Machine-learning estimates, not calculations

crystalline InGaZnO4, with Ga and Zn ordered in rows, gallium vacancy beside silicon replacing an indium atom
functional: surrogate HSE06
remark: shallow levels aren't counted
transition level below conduction band (-1/-2): 1.54 eV

β-Ga2O3, I on O's site next to Nb on Ga's site
functional: estimated HSE06
remark: shallow levels aren't counted
transition level for +3/+2 relative to the VBM: 2.35 eV